Surrogate-model predictions

| compound | space group | case | theory | result |
|---|---|---|---|---|
| beta-Ga₂O₃ | C2/m, no. 12 | I_{O}–Li_{Ga} complex | ML-HSE | binding energy (positive if they attract) (I_O(+2) + Li_Ga(+1) → I_O–Li_Ga(+3)) 3.6 eV |
| quartz (SiO₂) | P3₂21, no. 154 | complex formed by a K interstitial and a vanadium interstitial | estimated HSE | binding energy (positive if they attract) (K_i(+1) + vanadium_i(+1) → K_i–vanadium_i(+2)) -0.81 eV |